The following values are all machine-learning estimates of the named functional's results, rather than calculations or measurements. Some random noise has been added.

The table lists the estimated HSE06 pair binding energy for the first-neighbour pair formed by Pt occupying one Sn site and a vacancy left by a missing O atom in litharge-type SnO (remark: all defects neutral) as 1.5 eV.
The estimated HSE06 result for the binding energy (drop in energy from two distant neutral defects to one neutral pair) of one C atom in an interstitial position and Hf at an interstitial site in adjacent positions in the 3C-SiC lattice is 2.7 eV.
Property: association energy (energy released on pairing, with all species neutral); system: Hf occupying one Sn site directly beside one Mo atom in place of a host Sn atom in SnO2; estimated HSE06 value: 0.4 eV.
This section concerns the H-on-O substitution in the first coordination shell of S at an interstitial site in GeO2 (P42/mnm), whose pair binding energy (energy of the isolated neutral defects minus that of the neutral pair) in estimated HSE06 is 3.9 eV.
The short answer is that the estimated HSE06 binding energy (neutral pair relative to its separate neutral parts, positive if bound) for SrTiO3 (I4/mcm) containing Sb occupying one Sr site and the Sr monovacancy as nearest neighbours is 3.09 eV.
The estimated HSE06 functional places the defect-defect binding energy for a pair of adjacent defects in bulk 2H-MoS2 comprising an extra B atom between lattice sites and an interstitial Li atom (remark: all defects neutral) at 0.9 eV.
